Crystal; Symmetry; Method; Volume [Å3/atom]
Ti2Ta2O9; P2/m; ML-r2SCAN meta-GGA; 11.7